Surrogate-model predictions

ML-estimated HSE06 gives a F interstitial adjacent to a Cu interstitial (F_i–Cu_i) in Si-I a binding energy (positive if they attract) (Cu_i(+1) + F_i(+1) → Cu_i–F_i(+2)) of -0.2 eV.
ML-HSE06 gives a Pt substitutional on Si adjacent to a P substitutional on Si (Pt_Si–P_Si) in 4H-SiC [P63mc] a binding energy (positive if they attract) (P_Si(+1) + Pt_Si(-1) → P_Si–Pt_Si(0)) of 0.54 eV.
estimated HSE06 gives a vacant Ga site adjacent to an Ag substitutional on Ga (Va_Ga–Ag_Ga) in monoclinic Ga2O3 a binding energy (positive if they attract) (Fermi level at mid-gap) of 0.51 eV.
ML-predicted HSE06 predicts that Fe on Ga's site next to P on Ga's site in wurtzite GaN [P63mc] has a binding energy (positive if they attract) (Fermi level at the conduction band's bottom) of 0.81 eV.
ML-estimated HSE06 gives a Mn substitutional on Al adjacent to a F substitutional on O (Mn_Al–F_O) in alpha-Al2O3 a binding energy (positive if they attract) (F_O(+1) + Mn_Al(-2) → F_O–Mn_Al(-1)) of 1.64 eV.
ML-HSE06 predicts that a Cr interstitial adjacent to a Ti substitutional on Hf (Cr_i–Ti_Hf) in ferroelectric orthorhombic HfO2 has a binding energy (positive if they attract) (Ti_Hf(-2) + Cr_i(-2) → Ti_Hf–Cr_i(-4)) of -0.05 eV.
surrogate HSE06 predicts that Bi on Ge's site next to interstitial K in diamond-cubic Ge [Fd-3m] has a binding energy (positive if they attract) (Bi_Ge(+1) + K_i(+1) → Bi_Ge–K_i(+2)) of -0.24 eV.
surrogate HSE06 gives As on Te's site next to Mn on Cd's site in zinc-blende CdTe [F-43m] a binding energy (positive if they attract) (between neutral defects) of 0.64 eV.
ML-estimated HSE06 predicts that a vacant Zr site adjacent to a Mo substitutional on Zr (Va_Zr–Mo_Zr) in baddeleyite (ZrO2) has a binding energy (positive if they attract) (between neutral defects) of 3.1 eV.
estimated HSE06 gives a vacant Zn site adjacent to a Be substitutional on Zn (Va_Zn–Be_Zn) in InGaZnO4 [P2/m] (ordered mixed crystal) a binding energy (positive if they attract) (Be_Zn(+1) + v_Zn(+1) → Be_Zn–v_Zn(+2)) of 0.36 eV.
ML-HSE06 predicts that a Cl interstitial adjacent to an Al substitutional on B (Cl_i–Al_B) in hexagonal BN has a binding energy (positive if they attract) (Al_B(0) + Cl_i(-1) → Al_B–Cl_i(-1)) of 1.25 eV.
ML-predicted HSE06 gives Cd on Si's site next to interstitial Na in alpha-quartz SiO2 [P3221] a binding energy (positive if they attract) (Cd_Si(-1) + Na_i(+1) → Cd_Si–Na_i(0)) of 1.6 eV.